Neural-network predictions for materials that may not exist (not simulated directly)

When silicon with a Ta₀.₆In₀.₄O₂.₁ overlayer is calculated with ML-r2SCAN with hybrid band edges (remark: a learned potential made the glass; this method failed a lab check), the electron barrier is 0.42 eV. We ran ML-r2SCAN+rVV10 on In₃HfF₇ (space group P1) and found that its hole mass is 1.38 m_e. We ran ML-r2SCAN on a learned potential's paths on O vacancy diffusion in Ca₆Al₂O (space group Fm-3m) (path: the easiest) and found that its migration barrier is 2.82 eV. When the point defect Si_{B} in K₃BAs₂ (space group C2/c) is calculated with ML-HSE (remark: further charges may be stable), the transition level above valence band (+1/0) is 0.51 eV. When In₀.₁₂₅Al₀.₇₅Ga₀.₁₂₅N/gallium nitride, coherently strained to (0001)-oriented ZnO is calculated with ML-HSE06 with spin–orbit coupling (remark: this method failed a lab check), the hole barrier from the first layer into the second is -0.37 eV. We ran ML-r2SCAN with HSE06 band edges on Zn vacancy in ZnS (space group F-43m) (in the growth that favours it most) (remark: further charges may be stable) and found that its formation energy with Fermi level in mid gap is 1.15 eV. When PdAlSi₂ (space group P2₁/m) is calculated with ML-r²SCAN, the shear modulus is 44.0 GPa. When the point defect Hᵢ in Cu₂WO₄ (space group P-1) is calculated with ML-DD-RSH-CAM (remark: further charges may be stable), the transition level above valence band (0/-1) is 2.85 eV. When In₀.₃₇₅Ga₀.₆₂₅As₀.₄₃₇₅Sb₀.₅₆₂₅/indium phosphide, coherently strained to (001)-oriented Zn₀.₃₇₅Cd₀.₆₂₅Se is calculated with ML-HSE06 with spin–orbit coupling (remark: this method failed a lab check), the electron barrier from the first layer into the second is -0.04 eV. We ran ML-r²SCAN on K₃RuO₄ (space group P6₃) (temperature: 300 K) and found that its isotopically pure lattice thermal conductivity is 0.96 W/(m K). When cobalt(II) fluoride (100) with a tin diselenide (0001) overlayer is calculated with ML-r2SCAN+rVV10 (remark: this method failed a lab check), the work of separation is 0.22 J/m². We ran ML-r2SCAN+rVV10 on Na₂Zn₃Te₄(011) (space group Ibam) and found that its surface energy is 0.36 J/m². We ran ML-r2SCAN+rVV10 with HSE06 band edges on a molybdenum (111) contact to monolayer molybdenum diselenide (remark: this method failed a lab check) and found that its electron barrier is 0.74 eV. We ran ML-RPBE on Rh₅IrP₃(031) (space group Imm2) and found that its adsorption energy of CO by RPBE is -1.85 eV. When Fe on Ga's site in CdGa4P4S (space group R3m) is calculated with ML-HSE (remark: further charges may be stable), the transition level above valence band (0/-1) is 0.75 eV. We ran ML-HSE on La₂₇BiP₂₆ (space group F-43m) and found that its predicted band gap is 0.54 eV. When Ca3V8Ni9O32 (space group C2/m) is calculated with ML-r2SCAN+U, the mean electron mass is 12.8 electron masses. We ran ML-HSE06 with spin-orbit coupling on RbPaGeO₅ (space group C2/c) and found that its predicted band gap is 5.23 eV. When Sr₅Ga₂O₈(101) (space group I4/mmm) is calculated with ML-r²SCAN, the ionization potential is 4.64 eV. We ran ML-HSE on Ba3ZnTiMoO9 (space group P63mc) and found that its static permittivity is 25.9. We ran ML-r²SCAN on ZnGa₂TiN₄(102) (space group I-42m) and found that its ionization potential is 5.08 eV. We ran ML-r2SCAN+U on BaCr₄FeNiO₁₅ (space group P-3) and found that its energy of formation is -1.85 eV per atom. We ran ML-r²SCAN on RhPt₂Sn(100) (space group P4/mmm) and found that its work function is 4.69 eV. We ran ML-HSE06 with spin–orbit coupling on Ga₀.₆₂₅In₀.₃₇₅P/indium antimonide, coherently strained to (001)-oriented InP (remark: this method failed a lab check) and found that its hole barrier from the first layer into the second is -1.27 eV.